Estimates from a network trained on simulations for possibly hypothetical materials (not simulated directly):

ML-r²SCAN+rVV10 predicts that glassy AsTe (atomic ratio As:Te = 53:47) (remark: a learned potential made the glass) has a Young's modulus of elasticity of 20 GPa.

ML-r²SCAN predicts that the (210) facet of CsVB2O6 (space group C2) (from the bulk band edges) has a VBM depth below vacuum of 7.6 eV.

ML-r²SCAN predicts that amorphous P80Si20 oxynitride with 22% N (remark: a learned potential made the glass) has a low-frequency dielectric constant of 5.1.

ML-r²SCAN+rVV10 gives Ag(111)/monolayer Sb2Te3 an unrelaxed work of adhesion of 0.8 J m⁻².

ML-r²SCAN gives SrPd2AsIn (space group I4/mmm) an estimated Eg of 0.0 eV.

ML-r²SCAN predicts that glassy B–Al–Sr–O (25.5 at.% B, 9.9 at.% Al, 5.8 at.% Sr and 58.8 at.% O) (remark: a learned potential made the glass) has a low-frequency dielectric constant of 6.0.

ML-r²SCAN with HSE06 band edges predicts that O vacancy in HfSiO4 (space group I41/a) (in the growth that favours it most) (remark: further charges may be stable) has a defect formation energy E^f for a mid-gap Fermi level of 1.0 eV.

ML-r²SCAN gives Eu(OH)Br (space group P63mc) a valence-band hole effective mass of 32 m₀.

ML-r²SCAN+rVV10 predicts that Cu(111)/Zr-terminated SrZrO3(010) (remark: this method failed a lab check) has a work of interfacial separation per unit area of 1.1 J m⁻².

ML-r²SCAN predicts that a neutral N vacancy in BaZr3N (space group Cmcm) (N-rich) has a formation energy E_f of 4.2 eV.

ML-r²SCAN gives LaScCdGe2 (space group I-4m2) a plasma frequency ωp of 2.4 eV.

ML-r²SCAN with HSE06's shift gives glassy Te–Ti–Al–O (20.8 at.% Te, 8.9 at.% Ti, 4.4 at.% Al and 65.9 at.% O) (remark: a learned potential made the glass; this method failed a lab check) an estimated Tauc gap of 3.7 eV.

ML-HSE predicts that a hydrogen-on-carbon antisite defect in C13H14O3 (space group P-1) (remark: further charges may be stable) has a (1+/0) donor level above the valence band of 0.9 eV.

ML-r²SCAN+rVV10 predicts that CuZn(110) on ZnO(10−10) (wurtzite structure) (remark: this method failed a lab check) has a work of interfacial separation per unit area of 1.4 J m⁻².

ML-r²SCAN+rVV10 with HSE06 band edges gives Cd(0001) on ZnO(11−20) (wurtzite structure) a Schottky barrier to the conduction band of 0.0 eV.

ML-r²SCAN+rVV10 with HSE06 band edges gives Ru(0001)/monolayer phosphorene (remark: this method failed a lab check) a Schottky barrier to the conduction band of 0.5 eV.